Surrogate-model predictions (not calculations).

Compound & Symmetry & Case & Functional & Remark & Result \\
\hline
Ag (001) on BaWO$_{4}$ (001) & - & - & ML-r²SCAN+rVV10 with HSE06 band edges & - & Schottky barrier to the conduction band 1.94 eV \\
Zr2TaNbCuAu & Cmmm & (131) surface & ML-r2SCAN & - & WF 4.11 eV \\
B$_{26}$H$_{6}$F$_{4}$N$_{4}$S$_{4}$ & P-1 & - & ML-r²SCAN+rVV10 & - & hole eff. mass 2.52 m₀ \\
GaAs/GaAs$_{0.625}$P$_{0.375}$ heterojunction on a (001) InP substrate & - & - & ML-HSE06 with spin–orbit coupling & this method failed a lab check & band offset CBM(GaAs$_{0.625}$P$_{0.375}$) − CBM(GaAs) 0.19 eV \\
HfMn$_{6}$Ge$_{4}$ & R-3m & - & ML-r2SCAN & - & predicted band gap 0.00 eV \\
YAgOTe & P4/nmm & - & ML-r2SCAN & - & shear modulus G 33.5 GPa \\
SrWO$_{4}$ & Cmcm & - & ML-r2SCAN & - & formation energy -2.77 eV/atom \\
La$_{4}$Ir$_{2}$CuZn & P-6m2 & - & ML-r²SCAN+rVV10 & - & formation energy -0.49 eV/atom \\
Ge$_{29}$Sb$_{18}$Se$_{53}$ glass & - & - & an ML model of a learned potential & - & mass density 4.83 g/cm3 \\
Pd$_{7}$Al$_{3}$ & C2/m & - & ML-r2SCAN & - & bulk resistivity at room temperature 13.7 μΩ-cm \\
31.9Nb$_{2}$O$_{5}$·54.2WO$_{3}$·6.9Ta$_{2}$O$_{5}$·6.9PbO glass & - & - & ML-r²SCAN+rVV10 & a learned potential made the glass & mass density 4.94 g/cm3 \\
Al$_{2}$CN & Pm & - & ML-r2SCAN & - & formation energy -0.58 eV/atom \\